Estimates, from a fitted model

compound | ML-estimated band gap [eV]
Fe2KLaO5 2.08
FO3RbSiSr 6.76
In0.4Ga0.6As0.69P0.31 1.32
K6SI4 3.53
MoS0.14Se1.86 1.53
Cd3Se4Tl2 1.70
HgZn4Se4S 1.79
RuP0.392S1.568 (Pa-3, cubic) 1.53
Co2O8S3 4.04
Rb2SnSrTe4 1.52
Ni0.92Cd0.08Br2 2.80
potassium thioantimonite 2.80
MgAgP 0.84
NaPrSe4Si (P2_1, monoclinic) 2.66
Ho3O6Pr 4.98
Cs0.02Na0.98I 5.75
BiHoO8V2 2.64
Ca2ZnSb2 0.71
Ag2Ga4Sb4Te7 0.70
KCa1.95Nb3Sr0.05S10 1.57
As5Te3Tl3Zn6 0.62
Al4Si3 0.95
Gd5Sb3Se12 0.92
Cd0.9Sn0.1S 2.42
Be0.15Zn0.85O 3.71
B5FNi8O15 3.93
AlAs2Cs2Na 1.42
HgNa2S4Sn 2.37
GaInMgTe4 1.70
CdGeLi2Se4 2.20
Zn4Ga4Se12Ge 2.30
AgAs2S6Ta 1.43